Values estimated by a neural network:

At the ML-r2SCAN+rVV10 level, monoclinic Te₂Sn₂N₃P (space group C2) shows an isotope-pure κph at T = 300 K, averaged over directions (BTE, r2SCAN) of 3.1 W/m·K. At the ML-r2SCAN+rVV10 level, monoclinic Sr₉Zr₃Bi₂As₅P₃ (space group Cc) (temperature: 300 K) shows an isotope-pure lattice thermal conductivity (LTC) of 1.2 W/m·K. At the ML-r2SCAN level, La3TaO7 (space group Pnma) (at 300 K) shows an isotope-pure lattice thermal conductivity (LTC) of 2.1 W/m·K. At the ML-r2SCAN+U level, triclinic Ca₄CrTiV₂O₁₂ (space group P1̄) (temperature: 300 K) shows an isotope-pure lattice thermal conductivity (LTC) of 6 W/m·K. At the ML-r2SCAN+U level, Sm2ZnSnO6 (space group P21/c) (at 300 K) shows an isotope-pure lattice thermal conductivity (LTC) of 4 W/m·K. At the ML-r2SCAN level, orthorhombic Ba₂AgHgCdV₃O₁₂ (space group Ibca) (temperature: 300) shows an isotope-pure κph at T = 300 K, averaged over directions (BTE, r2SCAN) of 0.8 W/m·K. According to ML-r2SCAN+rVV10, tetragonal ZnGaAlS₄ (space group I4̄) has an isotope-pure κph at T = 300 K, averaged over directions (BTE, r2SCAN) of 14 W/m·K. At the ML-r2SCAN level, orthorhombic Sn₂Sc₂O₅ (space group Ima2) shows an isotope-pure κph at T = 300 K, averaged over directions (BTE, r2SCAN) of 2.8 W/m·K.